Approximate values from a learned model (not calculations)

We ran ML-r2SCAN on YZrZnPb intermetallic (F-43m, No. 216) and found that its reflectance (dip in reflectance) is 46.9 %.
We ran ML-r2SCAN on K3Y9Ti3Al6GeN6 (Cm) and found that its interband ε2 (0.5 eV) is 26.2.
We ran ML-r2SCAN+rVV10 and r2SCAN on SrClF (P4/nmm) and found that its total infrared intensity is 592 km/mol.
When La4Ge2N (C2/m) is calculated with ML-r2SCAN, the least unscreened plasma energy over polarisations is 1.63 eV.
When HfFeAl intermetallic (P-62m, No. 189) is calculated with ML-r2SCAN, the permittivity at 633 nm (ε2) is 22.7.
We ran ML-r2SCAN on Sc6Ba2BiTe3 (C2/m) and found that its longitudinal sound speed is 3.99 km/s.
When SrAg2P4 (strontium silver phosphide) (Fddd, No. 70) is calculated with ML-r2SCAN, the transverse sound speed is 2.28 km/s.
We ran ML-r2SCAN on Y6NiRh (Pmc21) and found that its net moment is 0.085 μB per atom.